(100)-oriented Na₁₄CoSi₄S₁₄ surface in P-43m
functional: ML-r²SCAN
γ_surf: 0.39 J m-2

amorphous Ge13Se84Te3
functional: ML-r2SCAN+rVV10
remark: a learned potential made the glass
energy of formation ΔEf: -0.02 eV atom⁻¹